crystal; theory; remark; energy of formation per atom [eV per atom]
a-As17Se83; ML-r2SCAN+D3; a learned potential made the glass; 0.05
amorphous As13Te40S47; ML-r2SCAN+D3; a learned potential made the glass; 0.05
amorphous Si80Y20 oxynitride with 18% N; ML-r²SCAN; a learned potential made the glass; -2.69
a-As22Sb18Se8Si11Te41; ML-r2SCAN+D3; a learned potential made the glass; 0.01
a-Si0.87Sr0.07Ti0.06O1.93; ML-r²SCAN; a learned potential made the glass; -2.97
amorphous Si81Ti19 oxynitride with 18% N; ML-r²SCAN; a learned potential made the glass; -2.54
a-AlTiOxNy (Al:Ti = 90:10, O:N = 94:6); ML-r²SCAN; a learned potential made the glass; -2.99
a-Ge40Se42Si18; ML-r2SCAN+D3; a learned potential made the glass; -0.10
amorphous Ge44Si8Sb13S35; ML-r2SCAN+D3; a learned potential made the glass; -0.13
amorphous Ge34Se55Te11; ML-r2SCAN+D3; a learned potential made the glass; -0.14
a-As16S29Sb9Se46; ML-r2SCAN+D3; a learned potential made the glass; -0.02
a-Si0.8Sr0.12Al0.08O1.84; ML-r²SCAN; a learned potential made the glass; -2.99
a-As23Sb6Se8Te63; ML-r2SCAN+D3; a learned potential made the glass; 0.09
a-Mg0.58Si0.3Ta0.12O1.48; ML-r²SCAN; a learned potential made the glass; -2.94
a-GaLaOxNy (Ga:La = 78:22, O:N = 65:35); ML-r²SCAN; a learned potential made the glass; -1.95
a-Si0.86Y0.14O1.93; ML-r²SCAN; a learned potential made the glass; -3.02
a-Se78Si13Te9; ML-r2SCAN+D3; a learned potential made the glass; -0.09
a-Ge25Sb9Se15Si16Te35; ML-r2SCAN+D3; a learned potential made the glass; 0.00
a-Ga42S58; ML-r2SCAN+D3; a learned potential made the glass; -0.77
a-Ge41Se25Si17Te17; ML-r2SCAN+D3; a learned potential made the glass; -0.02
amorphous Sc56S44 oxide; ML-r²SCAN; a learned potential made the glass; -2.95
a-Ge29S17Sb9Si13Te32; ML-r2SCAN+D3; a learned potential made the glass; -0.04
amorphous Sb40Sr37Sc23 oxide; ML-r²SCAN; a learned potential made the glass; -2.72
a-P0.51Si0.26Y0.23O2.14; ML-r²SCAN; a learned potential made the glass; -2.94